Estimates for ideal, clean interfaces

We ran estimated r2SCAN+rVV10 on P42/mnm IrO2(100) on F-43m GaP(110) (remark: this method failed a lab check: work of separation) and found that its work of separation is 2.01 J m⁻².

We ran estimated r2SCAN+rVV10 on P42/mnm MoO2(101) on P-62m CaP(10-10) (remark: this method failed a lab check: work of separation) and found that its work of separation is 2.08 J m⁻².

When P6/mmm YbSi2(11-21) on Ibam SiS2(010) is calculated with estimated r2SCAN+rVV10 (remark: this method failed a lab check: work of separation), the work of separation is 0.53 J m⁻².

When R-3m Ti5Al2C3(0001) on Cmc21 Rb2S3(010) is calculated with estimated r2SCAN+rVV10 (remark: this method failed a lab check: work of separation), the work of separation is 3.57 J m⁻².

When tetragonal Ba₃In₂O₆(001) on a tetragonal Sr₂ZnN₂(001) substrate is calculated with estimated r2SCAN+rVV10, the work of separation is 0.78 J m⁻².

We ran estimated r2SCAN+rVV10 on D022 NbGa₃(001) on a cubic LaP(100) substrate (remark: this method failed a lab check: work of separation) and found that its work of separation is 1.6 J m⁻².

We ran estimated r2SCAN+rVV10 on bcc Li(100) on an orthorhombic Ag₃Sn(100) substrate and found that its work of separation is 1.56 J m⁻².

We ran estimated r2SCAN+rVV10 on hexagonal Ru(101̄0) on a monoclinic Ni₃Sn₄(201̄) substrate and found that its work of separation is 3.6 J m⁻².

When cubic SrMg(100) on a rhombohedral B₆P(101̄1) substrate is calculated with estimated r2SCAN+rVV10 (remark: this method failed a lab check: work of separation), the work of separation is 2.88 J m⁻².

We ran estimated r2SCAN+rVV10 on P-6m2 MoP(10-10) on Fm-3m Pd(111) and found that its work of separation is 4 J m⁻².

We ran estimated r2SCAN+rVV10 on orthorhombic Sc₂S₃(001) on a 4H SiC(101̄0) substrate and found that its work of separation is 1.21 J m⁻².

When P-3m1 Ti2O(01-11) on P-62m TaN(10-10) is calculated with estimated r2SCAN+rVV10, the work of separation is 4.53 J m⁻².

We ran estimated r2SCAN+rVV10 on monoclinic TaAs₂(101̄) on a cubic BeS(111)B substrate (remark: this method failed a lab check: work of separation) and found that its work of separation is 0.64 J m⁻².

We ran estimated r2SCAN+rVV10 on F-43m Li2AgSb(100) on Fm-3m Li3Sb(100) and found that its work of separation is 1.73 J m⁻².

We ran estimated r2SCAN+rVV10 on rhombohedral NaErS₂(101̄4) on a NaCl-type LiH(100) substrate and found that its work of separation is 0.5 J m⁻².

When V(110) on SiO2(111) (α-cristobalite structure) is calculated with estimated r2SCAN+rVV10 (remark: this method failed a lab check: a work of adhesion's change between two substrates), the work of separation is 1.72 J m⁻².